# Predictions of a model fitted to DFT for possibly hypothetical materials

crystal, space group, case, theory, remark, transition level above valence band (0/-1) [eV]
C7H16N2O4, P21, Cl on O's site, ML-r²SCAN with HSE06 band edges, further charges may be stable, 4.6
AlBaNaO6W, F-43m, oxygen vacancy defect, ML-r²SCAN with HSE06 band edges, further charges may be stable, 3.9
InGa2Sb3, Cc, C on Sb's site, ML-HSE06, further charges may be stable, 0.0
yttrium cobalt sulfide (Y4Co2S9), P-3c1, magnesium incorporated on the cobalt sublattice, ML-r²SCAN+rVV10 with HSE06 band edges, further charges may be stable, 0.2
calcium lanthanum niobium oxide (Ca2LaNbO6), Pc, vanadium incorporated on the lanthanum sublattice, ML-HSE06, further charges may be stable, 3.7
O12P3TaZr, R3c, oxygen vacancy defect, ML-HSE06, further charges may be stable, 5.0
silver vanadium oxide (Ag3VO4), P-421c, oxygen vacancy defect, ML-HSE06, further charges may be stable, 1.8
Sn3TiO8, Immm, Al on Sn's site, ML-r²SCAN with HSE06 band edges, further charges may be stable, 0.7
CdIrS2Se2Y, P1, cadmium-on-yttrium antisite defect, ML-r²SCAN+rVV10 with HSE06 band edges, further charges may be stable, 0.1
hafnium sulfide (HfS2), R-3m, nitrogen incorporated on the sulfur sublattice, ML-r²SCAN+rVV10 with HSE06 band edges, further charges may be stable, 0.0
gadolinium tungsten nitride (GdWN3), C2/c, magnesium incorporated on the gadolinium sublattice, ML-HSE06, further charges may be stable, 0.3
Na3VSe2S2, Cmm2, V on Na's site, ML-r²SCAN+rVV10 with HSE06 band edges, further charges may be stable, 2.2